Neural-network predictions:

Task: estimate the ML-DFT (r2SCAN) result for the NiSr2N2(110) surface [I4/mmm, tetragonal] (from the bulk band edges).
Answer: electron affinity 2.5 eV